Surrogate-model predictions

Compound	Space group	System	Functional	Result
monoclinic HfO$_{2}$	P2$_{1}$/c, No. 14	vanadium interstitial next to yttrium incorporated on the hafnium sublattice	estimated HSE06	binding energy of the complex (neutral defects, isolated defects minus complex) 4 eV
4H-SiC	-	palladium-phosphorus pair (Pd$_{\mathrm{Si}}$–P$_{\mathrm{C}}$)	ML-predicted HSE06	binding energy of the complex (P$_{\mathrm{C}}$ (q = +1) + Pd$_{\mathrm{Si}}$ (q = -1) ⇌ (P$_{\mathrm{C}}$–Pd$_{\mathrm{Si}}$) (q = 0), isolated defects minus complex) 0.97 eV